Surrogate-model predictions for real and hypothetical materials (not calculations)

With ML-DFT-HSE06, we obtain for Sr4Nb3O14P (P1) an estimated Eg of 3.87 eV.